Estimates, from a fitted model

For each compound: ML-estimated lattice parameter c [Å]; ML-estimated total thermal conductivity [W m⁻¹ K⁻¹]
Ba3PbRu2O9 (P63/mmc) = 17.7, 1.32
hexagonal YGe3 (P63/mmc) = 8.7, 18.9
Ta0.13Ti2.87AlC2 (P63/mmc) = 19.7, 27.6
trigonal Na3WCl6 (P-31c) = 14.8, 1.10
hexagonal ordered FeGa0.5In0.5 (P63/mmc) = 5.2, 8.3
Nb0.95Ti0.05S2 (R3m) = 21.3, 5.7
rhombohedral RbFeTiO4 (R-3) = 10.6, 2.55
K2NaBiMo3O12 (R3c) = 13.8, 1.21